Approximate values from a learned model for possibly hypothetical materials:

With ML-r2SCAN with HSE06 band edges, we obtain for Ag on As's site in LaAs2 [Cc] (in the growth that favours it most) (remark: further charges may be stable) a formation energy with Fermi level in mid gap of 1.42 eV.

Calculations on Sr5Pd2Au [I4/mcm] with ML-r2SCAN meta-GGA yield a plasma frequency of 2.25 eV.

Calculations on Tm2ScBi3Se9 [P3] with ML-HSE06 hybrid DFT (remark: 4f levels left out) yield an estimated band gap of 1.93 eV.

With ML-r2SCAN meta-GGA, we obtain for Ta2ReAu [P4/nmm] a shear modulus of 90 GPa.

Calculations on β-Ga0.75Al1.25O3/β-In0.5Al1.5O3, strained to β-Ga2O3 (−201) with an ML model of a dielectric-dependent hybrid with spin–orbit coupling (remark: this method failed a lab check) yield a hole barrier from the first layer into the second of -0.23 eV.

With ML-HSE06 hybrid DFT, we obtain for the neutral Se vacancy (VSe) in K2TlBSe3 [P21/m] (under selenium-rich conditions) a defect formation energy of 3.00 eV.

Calculations on amorphous Al–La–O–N (33.6 at.% Al, 10 at.% La, 38.3 at.% O and 18 at.% N) with ML-r2SCAN+rVV10 (remark: a learned potential made the glass) yield a formation energy of -2.69 eV/atom.

Calculations on a Ti substitutional on Al (TiAl) in ZnInAlO4 [Cmcm] with ML-HSE06 hybrid DFT (remark: further charges may be stable) yield a transition level above valence band (+1/0) of 3.15 eV.

Calculations on CeAgAs2(112) surface [P4/nmm] with ML-RPBE yield an adsorption energy of N by RPBE of 0.42 eV.

With ML-r2SCAN meta-GGA, we obtain for Ba3CuGe3 [C2/m] a phonon-limited resistivity at 300 K of 126 μΩ cm.

Calculations on H in an interstitial position (H_i) in La3AlO6 [R-3] with an ML model of the study of a defect (r2SCAN, against HSE06's band edges) (remark: further charges may be stable) yield a defect's formation energy in mid-gap, under the growth that favours it of 0.81 eV.

With ML-HSE06 with spin–orbit coupling, we obtain for Zn0.125Cd0.875S0.5625Te0.4375/AlSb0.875As0.125, strained to AlAs0.5Sb0.5 (001) (remark: this method failed a lab check) an electron barrier from the first layer into the second of 0.81 eV.

With ML-r2SCAN meta-GGA, we obtain for CsScHf3O8 [Cm] a static permittivity of 14.5.

Calculations on barium nickel vanadate(01-12) surface [R-3] with ML-r2SCAN+U yield a surface energy of 0.73 J/m2.

Calculations on In0.1875Al0.0625Ga0.75As/Ga0.1875Al0.8125As, strained to InP (110) with ML-HSE06 with spin–orbit coupling (remark: this method failed a lab check) yield a hole barrier from the first layer into the second of 0.36 eV.

Calculations on CaY14HfON15 [Pmma] with ML-r2SCAN+rVV10 yield an estimated band gap of 0.00 eV.

Calculations on amorphous Zr61Ti16La15Hf8 oxide with ML-r2SCAN+rVV10 (remark: a learned potential made the glass) yield a density of 5.75 g/cm³.

With ML-r2SCAN meta-GGA, we obtain for HgCd2Te3 [P3m1] a mean electron mass of 0.056 m_e.

With ML-r2SCAN meta-GGA, we obtain for Te22Ru15Pt3Rh21(100) surface [I-4] a work function of 4.52 eV.

Calculations on CsV2IO8 [C2/c] with ML-HSE06 hybrid DFT yield an estimated band gap of 3.58 eV.

With ML-HSE06 with spin–orbit coupling, we obtain for In0.5625Ga0.4375As0.25P0.75/In0.6875Ga0.3125As0.875P0.125, strained to Ge (110) (remark: this method failed a lab check) a hole barrier from the first layer into the second of -0.46 eV.

With ML-r2SCAN+rVV10 with HSE06 band edges, we obtain for GaP (110)/Bi2OS2 (001) a valence offset (film less substrate) of 0.33 eV.

Calculations on Hg7Al2SiB2O15 [R3m] with ML-HSE06 hybrid DFT yield an estimated band gap of 1.99 eV.

Calculations on Ru2AlC [R3m] with ML-r2SCAN meta-GGA yield a mean linear thermal expansion at 300 K of 6.8 ppm/K.